Estimates, from a fitted model

ML-estimated mean atomic volume [Å^3]
UAs4: 20.8
Te12Pa3I: 33.3
UIr2Nb2Sb (I-42d, #122): 19.85
Pa0.85Ta0.15O2: 13.63
W8Mn3U2KO36: 14.29
NpK3S4: 28.7
URbSIO5: 21.1
PuK4H7O9: 12.56
Mn2U6Cs4SiO24: 16.64
PuCs2Cl5: 34.3
Th0.96U0.04P: 24.7
P42/nmc Ag4UAs2O10: 14.45
ThP2H4O9: 11.43
Br6Fr2Pd: 34.0
PuH8O8: 9.44
HgPu5H3PBr2O2: 18.69